BaZnGe2S6 (C2/c); ML-DFT (r2SCAN); elastic stiffness C12: 25 GPa
ZrSc₅ (No. 189); ML-DFT (r2SCAN); elastic stiffness C12: 39 GPa
Y₅AgS₈ (No. 216); ML-DFT (r2SCAN); elastic stiffness C12: 58 GPa
IrNiZrSn (No. 216); ML-DFT (r2SCAN); elastic stiffness C12: 175 GPa
Sr3AlCr6Ge5O (C2/m); ML-DFT (r2SCAN); elastic stiffness C12: 34 GPa
CuSiSe (No. 198); ML-DFT (r2SCAN); elastic stiffness C12: 67 GPa
Sc3ZrGa12 (P4/mmm); ML-DFT (r2SCAN); elastic stiffness C12: 62 GPa
Ir₄PrB₄ (No. 86); ML-DFT (r2SCAN); elastic stiffness C12: 186 GPa
CdTeHClO₃ (No. 13); ML-r²SCAN+rVV10; elastic stiffness C12: 23 GPa
SrPd3Ge2 (Imma); ML-DFT (r2SCAN); elastic stiffness C12: 72 GPa
Rh₃Pt₅Cr₁₀Zn₂ (No. 107); ML-DFT (r2SCAN); elastic stiffness C12: 96 GPa
BaCs₂Ge₄S₇ (No. 69); ML-r²SCAN+rVV10; elastic stiffness C12: 13 GPa
ordered Sr₀.₇₅Ca₀.₂₅Y₃Pd₄ (No. 119); ML-DFT (r2SCAN); elastic stiffness C12: 54 GPa
Rh₅Bi₉Ga₃Ca₁₀ (No. 63); ML-DFT (r2SCAN); elastic stiffness C12: 38 GPa
Zr2Nb7Pb (P4/mmm); ML-DFT (r2SCAN); elastic stiffness C12: 120 GPa
PtB2In2Al2 (C2/m); ML-r²SCAN+rVV10; elastic stiffness C12: 66 GPa
Rh₅Ag₆Cu₉Cr₁₀ (No. 131); ML-DFT (r2SCAN); elastic stiffness C12: 88 GPa
ZrCoNiAg (F-43m); ML-DFT (r2SCAN); elastic stiffness C12: 114 GPa
AgNO₃ (silver nitrate) (No. 14); ML-DFT (r2SCAN); elastic stiffness C12: 30 GPa
Rh₄TiY₃ (No. 123); ML-DFT (r2SCAN); elastic stiffness C12: 101 GPa
VPbGaO₆ (No. 163); ML-DFT (r2SCAN); elastic stiffness C12: 156 GPa
Ti₄ZrN₆ (No. 63); ML-DFT (r2SCAN); elastic stiffness C12: 152 GPa
Ag₃CuHf (No. 63); ML-DFT (r2SCAN); elastic stiffness C12: 107 GPa
WIn₂Ba₃O₉ (No. 164); ML-DFT (r2SCAN); elastic stiffness C12: 91 GPa
AlIr₂PdMg₂Sc₂ (No. 115); ML-DFT (r2SCAN); elastic stiffness C12: 72 GPa
Pt₅NbTa₆ (No. 71); ML-DFT (r2SCAN); elastic stiffness C12: 191 GPa
NiPd₂Ag (No. 123); ML-DFT (r2SCAN); elastic stiffness C12: 103 GPa
Sn₃CuRh₄ (No. 123); ML-DFT (r2SCAN); elastic stiffness C12: 133 GPa
Pt₆Co₂V (No. 69); ML-DFT (r2SCAN); elastic stiffness C12: 183 GPa
Nb2PdGe2 (C2/m); ML-DFT (r2SCAN); elastic stiffness C12: 147 GPa
CuPdCaGe₂ (No. 119); ML-DFT (r2SCAN); elastic stiffness C12: 44 GPa
YPdAl11 (C2/m); ML-DFT (r2SCAN); elastic stiffness C12: 66 GPa